compound	symmetry	case	theory	remark	result
RbLa₂CuS₄	Cmcm, orthorhombic	temperature: 300	ML-r2SCAN+rVV10	-	mean lattice thermal conductivity with one isotope of each element at 300 K by the Boltzmann equation in r2SCAN 2.22 W/(m K)
Hf₃AsN₃	P6₃/mcm, hexagonal	-	ML-DFT (r2SCAN)	-	energy of formation -1.58 eV/atom
amorphous silicon boron phosphorus oxide (Si₀.₆₆B₀.₁₉P₀.₁₅O₁.₉₈)	-	-	ML-r2SCAN+rVV10	a learned potential made the glass	density 2.20 g/cm³
a-Se-As-Te-In (21 at.% As, 16 at.% Te and 6 at.% In, balance Se)	-	-	ML-r2SCAN+rVV10	a learned potential made the glass	density 4.83 g/cm³
GaS	Pnnm	(110) surface	ML-r2SCAN+rVV10	-	surface energy 0.59 J/m2
W3B4	I4/mmm	(110) surface	ML-DFT (LDA)	-	work function 4.98 eV
amorphous aluminum strontium titanium oxide (Al₀.₅₃Sr₀.₂₅Ti₀.₂₂O₁.₄₈₅)	-	-	an ML model of a learned potential	-	density 3.57 g/cm³
hexagonal Zr₅Si₃(101̄1)/cubic Nb₃Al₂C(100)	-	-	ML-r2SCAN+rVV10	this method failed a lab check	work of separation 3.96 J/m²
Cs₄Be₂Ga₂O₇(100)	C2/m, monoclinic	from the bulk band edges	ML-DFT (r2SCAN)	-	ionization energy 3.27 eV
Sr₂Li₇GdBr₁₄	C2, monoclinic	-	ML-r2SCAN+rVV10	without LO-TO splitting	top optical phonon 303 cm-1
BaYRh₄	F4̄3m, cubic	-	ML-DFT (r2SCAN)	-	energy of formation -0.44 eV/atom
Hf₂Ta₂N	R3̄m, rhombohedral	-	ML-DFT (r2SCAN)	-	shear modulus 80 GPa
hexagonal Hf(0001)/tetragonal GeO₂(110)	-	-	ML-r2SCAN+rVV10	this method failed a lab check	work of separation 3.78 J/m²
AlAs₁₋ₓPₓ (x = 0.125)–AlₓGa₁₋ₓAs (x = 0.9375) heterointerface grown on AlP(001)	-	-	ML-HSE06+SOC	this method failed a lab check	electron barrier from the first layer into the second 0.05 eV
trigonal Ag₂F(011̄1)/rhombohedral KYS₂(101̄1)	-	-	ML-r2SCAN+rVV10	this method failed a lab check	work of separation 0.91 J/m²
Sc₂Mn₃Fe	P6₃/mmc, hexagonal	-	ML-DFT (r2SCAN)	-	plasma frequency 1.92 eV